# Output of a DFT surrogate for known or invented materials

| Crystal | Symmetry | Method | F_vib(298 K) [meV atom⁻¹] |
|---|---|---|---|
| MoC | P-6m2 | ML-r2SCAN | 66 |